P4/mmm TiAl(001) on Fm-3m LiCl(100); ML-r2SCAN+rVV10 (remark: this method failed a lab check); work of interfacial separation: 0.62 J m-2
hexagonal SrAgP (0001)/cubic RuSi (100) interface; ML-r2SCAN+rVV10 (remark: this method failed a lab check); work of interfacial separation: 1.95 J m-2
hexagonal Dy (0001)/hexagonal Mg (0001) interface; ML-r2SCAN+rVV10 (remark: this method failed a lab check); work of interfacial separation: 1.89 J m-2
cubic Sc₃InN (110)/cubic CdS (110) interface; ML-r2SCAN+rVV10 (remark: this method failed a lab check); work of interfacial separation: 1.98 J m-2
rock-salt LiH (100)/rhombohedral CaPtF₆ (01-12) interface; ML-r2SCAN+rVV10 (remark: this method failed a lab check); work of interfacial separation: 0.74 J m-2
Pnma Ru4Si3(001) on Pnma YF3(010); ML-r2SCAN+rVV10 (remark: this method failed a lab check); work of interfacial separation: 0.53 J m-2
Pmmn RuB2(110) on P63/mmc InGaO3(0001); ML-r2SCAN+rVV10 (remark: this method failed a lab check); work of interfacial separation: 1.92 J m-2
rhombohedral GaBO₃ (10-14)/cubic FeSi (100) interface; ML-r2SCAN+rVV10 (remark: this method failed a lab check); work of interfacial separation: 1.22 J m-2